ML-DD-r2SCANH with spin-orbit coupling predicts that Gd2Al6Fe3Te3Se12 (P21/m) has a predicted E_g of 2.04 eV.